Neural-network predictions for materials that may not exist.

cubic HoTl(110) with a monoclinic HfTe3(001) overlayer by ML-r2SCAN+rVV10 (remark: this method failed a lab check) => work of separation W_sep 1.33 J/m^2
Sr2Ir3PdSn4 in P-4m2 by ML-DFT (r2SCAN) => bulk modulus B 107 GPa